Surrogate-model predictions

We ran estimated DFT-HSE06 on In on Mg's site next to Mg on O's site in MgO (space group Fm-3m) and found that its binding energy (positive if they attract) (In_Mg(0) + Mg_O(-2) → In_Mg–Mg_O(-2)) is 1.66 eV.
We ran surrogate DFT-HSE06 on a complex of an Ag dopant on a Ga site and a Be dopant on a Ga site (Ag_Ga–Be_Ga) in β-gallium oxide and found that its binding energy (positive if they attract) (Ag_Ga(0) + Be_Ga(-1) → Ag_Ga–Be_Ga(-1)) is 0.55 eV.